ML estimates for materials that may not exist (not simulated directly)

| Crystal | Symmetry | Theory | Result |
|---|---|---|---|
| Zr8GeSi7 | No. 2 | ML-r2SCAN | net magnetization 0.00 Bohr magnetons per atom |
| rhombohedral PdCoO2(0001) on a hexagonal CdS(11-20) substrate | - | ML-r2SCAN+rVV10 | interfacial dipole energy -0.3 eV |